# Machine-learning estimates (not calculations)

We ran ML-r²SCAN+rVV10 on Mn2Au(001) (I4/mmm)/Te2SO7(110) (Pmn2_1) (remark: this method failed a lab check) and found that its ideal work of separation (W_sep) is 1.83 J m⁻².